Machine-learning estimates, not calculations

wurtzite BeO (space group P63mc), sulfur on the oxygen site beside an In_Be substitution
functional: estimated HSE06
charge-neutral pair binding energy: 0.82 eV

zinc-blende GaP, substitutional Ge on the Ga site adjacent to the Cu_Ga substitutional defect
functional: estimated HSE06
E_B (neutral): 2.44 eV